Estimated by a model fitted to DFT

[estimated r2SCAN+rVV10] LaPd3(100) [Pm-3m] on top of VB(001) [Cmcm]: work of separation = 4.03 J/m²
[estimated r2SCAN+rVV10] ZrB2(0001) [P6/mmm] on top of YSF(0001) [P63/mmc] (remark: this method failed a lab check: work of separation): work of separation = 1.43 J/m²
[estimated r2SCAN+rVV10] Nb(110) [Im-3m] on top of HfH2(112) [I4/mmm]: work of separation = 2.91 J/m²
[estimated r2SCAN+rVV10] Co2MnSi(110) [Fm-3m] on top of BaTiO3(100) [Amm2] (remark: this method failed a lab check: work of separation): work of separation = 1.42 J/m²
[estimated r2SCAN+rVV10] Fm-3m NiSi2(110) on P63/mmc Hf(0001): work of separation = 3.82 J/m²
[estimated r2SCAN+rVV10] C2/m TaAs2(20-1) on Fm-3m YSe(100): work of separation = 2.1 J/m²
[estimated r2SCAN+rVV10] Ni3N(0001) [P6322] on top of Ti6O(0001) [P-31c]: work of separation = 6.29 J/m²
[estimated r2SCAN+rVV10] HfC(100) [Fm-3m] on top of TaP(101) [I41md]: work of separation = 2.29 J/m²
[estimated r2SCAN+rVV10] HfTe3(001) [P21/m] on top of BaSnO3(100) [Pm-3m] (remark: this method failed a lab check: work of separation): work of separation = 0.51 J/m²
[estimated r2SCAN+rVV10] Immm Ti3B4(001) on P-6m2 MoP(10-10): work of separation = 4.32 J/m²
[estimated r2SCAN+rVV10] Nb3Sn(111) [Pm-3n] on top of PbF2(111) [Fm-3m] (remark: this method failed a lab check: work of separation): work of separation = 1.62 J/m²
[estimated r2SCAN+rVV10] SrMoO4(001)/AgMg(110) interface (remark: this method failed a lab check: a work of adhesion's change between two substrates): work of separation = 0.69 J/m²